LiCrBi4O8 (space group P1)
functional: ML-r²SCAN
shear modulus: 31 GPa

W$_4$B$_7$N$_7$S$_8$ (space group I4mm)
functional: ML-r²SCAN
effective mass (holes): 0.7 m₀

CuAu(101)/WB(110) (α-MoB structure)
functional: ML-r2SCAN+rVV10
remark: this method failed a lab check
work of separation: 2.8 J/m2

Hf$_5$Ge$_3$/diamond(110) interface
functional: ML-r2SCAN with HSE06 band edges
remark: this method failed a lab check
electron injection barrier: 4.3 eV

Ni$_3$CrNa$_2$F$_{10}$ (space group P2$_1$)
functional: ML-r2SCAN+U
remark: without LO-TO splitting
maximum zone-center phonon frequency (no LO-TO splitting): 544 cm^-1

Sb$_{30}$P$_{40}$Te$_{17}$S$_{13}$ glass (at.%)
functional: ML-r2SCAN with HSE06's shift
remark: a learned potential made the glass; this method failed a lab check
predicted Tauc gap: 0.6 eV

(SiO$_2$)$_{0.73}$(MgO)$_{0.27}$ glass
functional: ML-HSE
remark: a learned potential made the glass
predicted electronic band gap taking tail states into account: 5.6 eV

Bi$_2$Sr$_2$O$_2$Se$_3$ (space group C2/m)
functional: ML-HSE
ε$_{inf}$: 8

As$_8$Sb$_{48}$P$_{16}$Te$_{28}$ glass (at.%)
functional: ML-r2SCAN+rVV10
remark: a learned potential made the glass
Young's modulus of elasticity: 28 GPa

WSrBa$_2$O$_6$ (space group R-3), N interstitial (N$_{\mathrm{i}}$), at the allowed chemical potentials that minimize its formation energy
functional: ML-r2SCAN with HSE06 band edges
remark: further charges may be stable
formation energy for E$_F$ in the middle of the band gap: 3.9 eV

Cu$_2$Mg$_2$Sr$_3$As$_4$ (space group P-3m1), C on the As site (CAs)
functional: ML-DD-RSH-CAM
remark: further charges may be stable
(0/-1) CTL above the VBM: 0.0 eV

Si$_{0.56}$Al$_{0.44}$O$_{1.27}$N$_{0.34}$ glass
functional: ML-HSE
remark: a learned potential made the glass
predicted electronic band gap taking tail states into account: 4.7 eV

InSb/In0.1875Al0.8125As on InP(001)
functional: ML-HSE06+SOC
remark: this method failed a lab check
CBO (In$_{0.1875}$Al$_{0.8125}$As relative to InSb): 0.4 eV

Ru(0001)/GaSe monolayer contact
functional: ML-r2SCAN+rVV10
unrelaxed work of adhesion: 1.1 J/m2

ZnCuHf (space group P6$_3$mc)
functional: ML-r²SCAN
bare plasma frequency ω$_{pl}$: 4.1 eV

MgS/Al$_x$Ga$_{1-x}$As (x = 0.625) heterojunction, pseudomorphic on GaAs(001)
functional: ML-HSE06+SOC
remark: this method failed a lab check
CBO (Al$_{0.625}$Ga$_{0.375}$As relative to MgS): -0.1 eV